Machine-learning estimates, not calculations

Task: estimate the estimated r2SCAN+rVV10 result for SrWO4(112) (I4_1/a) on a BaCl2(001) (Pnma) substrate.
Answer: interface separation energy 0.8 J m-2